# Learned estimates of DFT results

When a W₃Zr electrode on a-HfSiO₄ is calculated with ML-r2SCAN (remark: a learned potential made the glass), the W_sep (unrelaxed) is 2.2 J m⁻².
We ran ML-r2SCAN+rVV10 on the spinel MgSc₂S₄(110)/InSe(0001) [P6̄m2] interface (remark: this method failed a lab check) and found that its work per unit area to separate the interface into two free surfaces is 0.2 J m⁻².
We ran ML-r2SCAN on the Sc₃CoC₄/diamond(111) interface and found that its specific interfacial energy is 2.6 J m⁻².
We ran ML-r2SCAN on amorphous SiO₂/HfO₂ with a mixed-oxide dipole layer (75% Ti, 25% Gd) (remark: a learned potential made the glass; this method failed a lab check; the HfO2 is largely crystalline) and found that its ΔVth is -0.14 V.
When FeV₃O₈ (No. 12) is calculated with ML-r2SCAN+U (remark: without LO-TO splitting), the top zone-centre optical mode is 939 cm⁻¹.
We ran ML-r2SCAN on the (10-12) surface of ZrV2O6F2 (P-3m1) and found that its VBM depth below vacuum is 8.6 eV.
We ran ML-r2SCAN on Y4Th2Te3S6 (I4/m) and found that its bare plasma frequency ωpl is 2.3 eV.
We ran ML-r2SCAN+rVV10, quasi-harmonic to first order on Si₈W (No. 139) and found that its r²SCAN orientation-averaged coefficient of linear thermal expansion at 300 K is 5 ×10⁻⁶ K⁻¹.